formula; theory; shortest distance across [Å]
TlSbTe2(10-14) covered by MgCl2(0001); ML-r²SCAN+rVV10; 3.61
PbSe(110) covered by KBr(100), lattice match 3; ML-r²SCAN+rVV10; 3.21
rhombohedral InSe(0001) covered by Na(110); ML-r²SCAN+rVV10; 2.83
CaZnF4(112) covered by hexagonal MoTe2(0001); ML-r²SCAN+rVV10; 3.06
Bi2Ru2O7(100) covered by Ti3Al(0001); ML-r²SCAN+rVV10; 1.86
Bi2Te3(0001) covered by ScN(100); ML-r²SCAN+rVV10; 3.22
Pbam Ti9Se2(010) on Cmcm ScGe(111); ML-r²SCAN+rVV10; 2.53
XeF2(101) covered by NbTe4(100); ML-r²SCAN+rVV10; 2.58
I41/amd ScVO4(100) on F-43m AlAs(110); ML-r²SCAN+rVV10; 1.81
Pm-3n Nb3Pt(100) on P63/mmc CaIn2P2(10-10); ML-r²SCAN+rVV10; 2.50
MoSe2(0001) covered by In(101); ML-r²SCAN+rVV10; 3.24
Mg3Sb2(10-11) covered by RuTe2(111); ML-r²SCAN+rVV10; 2.71